Surrogate-model predictions for real and hypothetical materials (not simulated directly)

At the ML-r²SCAN+U level, InAl₂Gd₃O₉ in F-43m shows an estimated VBM–CBM gap of 4.18 eV. According to ML-DFT-r2SCAN, TlMgLi₂ in Fm-3m has an estimated VBM–CBM gap of 0.00 eV. At the ML-DFT-r2SCAN level, Y2Au5Al3 in Ibam shows an estimated VBM–CBM gap of 0.00 eV. At the ML-DFT-r2SCAN level, AlPt₂Sr₂ in Ibam shows an estimated VBM–CBM gap of 0.00 eV. According to ML-r²SCAN+rVV10, Rb₈Sb₂Se in Immm has an estimated VBM–CBM gap of 0.73 eV. According to ML-DFT-r2SCAN, Sc₁₀Si₅BMo₃Pb₆ in Pmmm has an estimated VBM–CBM gap of 0.00 eV. According to ML-DFT-r2SCAN, Ta₂Ni₄O₉ in Pbcn has an estimated VBM–CBM gap of 2.12 eV. According to ML-r²SCAN+U, Ga₁₃Hf₁₁O₃₂ in P-1 has an estimated VBM–CBM gap of 0.22 eV. According to ML-DFT-r2SCAN, PdGa2Sn in P21/m has an estimated VBM–CBM gap of 0.00 eV. At the ML-r²SCAN+rVV10 level, C₁₁H₇ClN₄O in P-1 shows an estimated VBM–CBM gap of 2.60 eV. At the ML-r²SCAN+rVV10 level, GaHg2Bi11S11 in P-3m1 shows an estimated VBM–CBM gap of 0.00 eV. According to ML-DFT-r2SCAN, Ni₆ReNb in P4/mmm has an estimated VBM–CBM gap of 0.00 eV.